| formula | space group | case | method | remark | result |
|---|---|---|---|---|---|
| TaSe₂/ML InSe junction | - | - | ML-r²SCAN+rVV10 | - | rigid work of separation 0.24 J/m² |
| Ag₂SeO₄ | P4₁2₁2 | temp. 300 K | ML-DFT-r2SCAN | - | lattice thermal conductivity κl in the absence of isotopic disorder 0.74 W/m-K |
| BeRhLi₄H₄ | P4mm | - | ML-DFT-r2SCAN | - | plasma energy ħω_p 4.03 eV |
| LaNiCu4 | Cmmm | - | ML-DFT-r2SCAN | - | formation energy from the elements -0.18 eV atom⁻¹ |
| Cd₂Yb | Cmc2₁ | Yb/Cd site exchange, charge: 0 | ML-DFT-r2SCAN | - | swap energy ΔE_swap for two nearby atoms 1.16 eV |
| TaO₂I bilayer | - | - | ML-r²SCAN+rVV10 | this method failed a lab check | separation energy per unit area 0.275 J/m² |
| P-4m2 InGaAs2(112) [zincblende (110)] on Fd-3m Si(110) | - | - | ML-r²SCAN+rVV10 with HSE06 band edges | - | valence band offset Ev(InGaAs₂) − Ev(Si) 0.11 eV |
| non-crystalline aluminum zirconium oxynitride (Al₀.₆₆Zr₀.₃₄O₁.₁₃₃N₀.₃₅₈) | - | - | ML-r²SCAN with HSE06's shift | a learned potential made the glass; this method failed a lab check | estimated Tauc gap 4.07 eV |
| Nb₂LuN₃ | R-3m | - | ML-DFT-r2SCAN | - | bulk modulus K 282 GPa |
| HgPd₂K(116) | I4/mmm | - | ML-DFT-r2SCAN | - | E_surf 0.46 J/m² |
| Fe₇EuSr₆O₁₈ | C2 | - | ML-r²SCAN+U | - | bulk modulus K 121 GPa |
| non-crystalline Bi₀.₆₆Ba₀.₃₄Ox | - | - | ML-r²SCAN+rVV10 | a learned potential made the glass | tensile modulus 33.4 GPa |
| In0.1875Al0.8125P/AlAs0.375P0.625 on AlP(110) | - | - | ML-HSE06 with spin–orbit coupling | this method failed a lab check | valence band offset Ev(In₀.₁₈₇₅Al₀.₈₁₂₅P) − Ev(AlAs₀.₃₇₅P₀.₆₂₅) -0.11 eV |
| Zn₂SiO₄-II | - | - | ML-r²SCAN+rVV10 | - | isotope-pure κph at room temperature, averaged over directions (BTE, r2SCAN) 11.1 W/m-K |
| tetragonal MoZnSr₂O₆ | - | Al_{Zn}, optimal growth conditions for forming the defect | ML-r²SCAN with HSE06 band edges | further charges may be stable | formation energy ΔEf with the Fermi level at the center of the bandgap -1.40 eV |
| Sr₂As₂O₇(100) | P2₁ | - | ML-DFT-r2SCAN | - | E_surf 0.57 J/m² |
| Zr₅Pb₃ on a H-terminated diamond (111) substrate | - | - | ML-DFT-r2SCAN | - | interface energy -0.03 J/m² |
| Zr₂ON₂ | I4/mmm | - | ML-DFT-r2SCAN | - | mean linear CTE at room temperature 1.6 ppm/°C |
| W₂Se₃S | P3m1 | V_{S}, optimal growth conditions for forming the defect | ML-r²SCAN+rVV10 with HSE06 band edges | further charges may be stable | formation energy ΔEf with the Fermi level at the center of the bandgap 2.34 eV |
| Hf7TiSe4N8 | I4122 | - | ML-DFT-r2SCAN | - | isotope-pure κph at room temperature, averaged over directions (BTE, r2SCAN) 7.1 W/m-K |
| Pd₅Te₄(111) | P2 | - | ML-DFT-r2SCAN | - | E_surf 0.50 J/m² |
| monoclinic Pt₆Si₅ (001) grown on trigonal CdAs₂O₆ (10-11) | - | - | ML-r²SCAN+rVV10 | this method failed a lab check | work of separation per unit area 2.13 J/m² |
| hexagonal Ru (10-10) on a hexagonal Sc₂O₂S (0001) substrate | - | - | ML-r²SCAN+rVV10 with HSE06 band edges | this method failed a lab check | n-type Schottky barrier height 1.36 eV |
| non-crystalline silicon strontium oxynitride (Si₀.₉₂Sr₀.₀₈O₀.₉₆N₀.₆₄) | - | - | an ML model of a learned potential | - | mass density 2.80 g/cm3 |